Machine-learning estimates for possibly hypothetical materials:

- PdAg2F8 (space group C2), (100) surface, from the bulk band edges: ML-DFT-r2SCAN ionization potential 8.75 eV
- Na4Nb2S11 (001) surface (space group C2), from the bulk band edges: ML-DFT-r2SCAN ionization potential 4.91 eV
- S2TlY (10-10) surface (space group R-3m), from the bulk band edges: ML-DFT-HSE06 ionization potential 5.27 eV
- Cd2Hg2MgSe5 (100) surface (space group I-4m2), from the bulk band edges: ML-DFT-HSE06 ionization potential 6.03 eV
- La3O6W (21-34) surface (space group R-3), from the bulk band edges: ML-r2SCAN+U ionization potential 2.70 eV
- LiYZr2N4 (space group R-3m), (10-14) surface, from the bulk band edges: ML-DFT-HSE06 ionization potential 4.37 eV
- Ba4Hf3O10 (100) surface (space group I4/mmm), from the bulk band edges: ML-DFT-HSE06 ionization potential 5.32 eV
- CaZrO3 (calcium zirconium trioxide) (space group P2/c), (011) surface, from the bulk band edges: ML-DFT-r2SCAN ionization potential 5.57 eV
- Ag3NSO3 (space group R3c), (11-20) surface, from the bulk band edges: ML-DFT-r2SCAN ionization potential 5.35 eV
- NdCrO4 (neodymium chromate(V)) (space group I41/amd), (213) surface, from the bulk band edges: ML-DFT-r2SCAN (remark: 4f levels left out) ionization potential 5.34 eV
- S3WZn (010) surface (space group Pbca), from the bulk band edges: ML-DFT-r2SCAN ionization potential 5.00 eV
- CdGaSbSe (11-20) surface (space group R3m), from the bulk band edges: ML-DFT-HSE06 ionization potential 5.17 eV